{"compound": "TaMo2C2", "space_group": "R-3m", "method": "ML-r²SCAN", "elastic shear modulus [GPa]": 125}
{"compound": "amorphous Y70Si30 oxynitride with 25% N", "method": "an ML model of a learned potential", "dens. [g/cc]": 4.58}
{"compound": "K2SI6", "space_group": "P2_1/c", "method": "ML-r²SCAN+rVV10", "elastic shear modulus [GPa]": 5.6}
{"compound": "monolayer ZrS3 in contact with MoSi2(110)", "method": "ML-r²SCAN+rVV10", "work per unit area to rigidly separate the interface [J m⁻²]": 1.48}
{"compound": "Cd0.1875Mg0.8125S/Si0.125Ge0.875 on InP(001)", "method": "ML-HSE06 + spin-orbit coupling", "remark": "this method failed a lab check", "conduction band offset (Si0.125Ge0.875 relative to Cd0.1875Mg0.8125S) [eV]": -0.52}
{"compound": "melt-quenched amorphous Se47Ge43Ga10", "method": "an ML model of a learned potential", "dens. [g/cc]": 4.73}
{"compound": "Ba5Ti2N6(111) surface", "space_group": "C2/c", "method": "ML-r²SCAN", "surface energy σ [J m⁻²]": 0.67}
{"compound": "Cr2In7Bi(11-3) surface", "space_group": "C2/m", "method": "ML-r²SCAN", "surface energy σ [J m⁻²]": 0.56}
{"compound": "melt-quenched amorphous Se65Si25Te10", "method": "ML-r²SCAN+D3", "remark": "a learned potential made the glass", "formation energy per atom (ΔE_f) [eV atom⁻¹]": -0.28}
{"compound": "MnMoO4", "space_group": "C2/m", "method": "ML-r²SCAN", "formation energy per atom [eV atom⁻¹]": -2.11}
{"compound": "ThZr5Ge2O16", "space_group": "P-42m", "method": "ML-HSE", "predicted band-gap energy [eV]": 5.78}
{"compound": "Pu2InP2O", "space_group": "P-1", "method": "ML-HSE", "predicted band-gap energy [eV]": 0.00}